The following values are all machine-learning estimates of the named functional's results, rather than calculations or measurements. Some random noise has been added.

Using surrogate HSE06, we find that the binding energy (energy released when two neutral defects form a neutral pair) for the 1NN complex of interstitial N with Se on the O sublattice in ZnO (P63mc) is -0.2 eV.
The surrogate HSE06 value of the binding energy (drop in energy from two distant neutral defects to one neutral pair) for one Pd atom in place of a host Ga atom with an interstitial Nb atom as its nearest neighbour in Ga2O3 (C2/m) is about 4.1 eV.
With the surrogate HSE06 functional, the binding energy (energy released when two neutral defects form a neutral pair) for an extra Li atom between lattice sites with an extra Ta atom between lattice sites as its nearest neighbour in zinc-blende GaP works out to about 0.6 eV.
Result for bulk 2H-WS2 containing the Mg_W substitutional defect and H occupying one S site as nearest neighbours, surrogate HSE06 level, defect binding energy (pair and separate parts all uncharged, positive means bound): about 1.43 eV.
Method: surrogate HSE06; property: binding energy (drop in energy from two distant neutral defects to one neutral pair); structure: the nearest-neighbour configuration of Te on the Se sublattice and an adsorbed Al atom in monolayer MoSe2; value: 0.40 eV.
This section concerns Sc substituting for Al next to an interstitial S atom in Al2O3 (C2/m), whose neutral binding energy (referenced to the two isolated neutral defects, positive if pairing is favoured) in surrogate HSE06 is 1.2 eV.
